Estimated by a model fitted to DFT

{"formula": "4H-SiC", "sg": "P63mc", "case": "Ga on C's site next to Mg on Si's site", "xc": "ML-estimated HSE", "binding energy (positive if they attract) (Ga_C(0) + Mg_Si(-1) → Ga_C–Mg_Si(-1)) [eV]": 1.44}
{"formula": "m-hafnium dioxide", "case": "C–F complex (C_i–F_i)", "xc": "ML-estimated HSE", "binding energy (positive if they attract) (C_i(-2) + F_i(-1) → C_i–F_i(-3)) [eV]": 0.11}
{"formula": "monoclinic zirconium oxide", "case": "C–F complex (C_Zr–F_i)", "xc": "surrogate HSE", "binding energy (positive if they attract) (C_Zr(0) + F_i(0) → C_Zr–F_i(0)) [eV]": 1.1}
{"formula": "α-aluminium oxide", "case": "Te–vacancy complex (Te_O–V_O)", "xc": "ML-estimated HSE", "binding energy (positive if they attract) (Te_O(0) + v_O(-1) → Te_O–v_O(-1)) [eV]": 1.68}